formula, symmetry, case, theory, remark, result
Au₂(Se₂O₅)(SeO₃)₂, C2/c, point defect V(O), ML-r2SCAN with HSE06 band edges, further charges may be stable, charge-state transition level (0/+) referenced to the VBM 1.73 eV
TiNbRu₂, P4/mmm, (212) face, ML-PBEsol, -, work function 3.96 eV
CoPd₂Ga₂Ge, Ama2, -, ML-r²SCAN, -, shear elastic modulus 51 GPa
La₃CoIn₃Sn₂, P6̄2m, -, ML-r²SCAN, -, E_f -0.65 eV/atom
BaAg2PdF6, P21/c, -, ML-r²SCAN, -, shear elastic modulus 10.6 GPa
Pt(001) on SiO2(111) (α-cristobalite structure), -, -, ML-r2SCAN+rVV10 with HSE06 band edges, -, electron injection barrier 5.37 eV
Ca2Au4Ta3Sn, Cmm2, -, ML-r²SCAN, -, incompressibility 111 GPa
FeGePtO, P2/m, -, ML-r²SCAN, -, ω_p 3.28 eV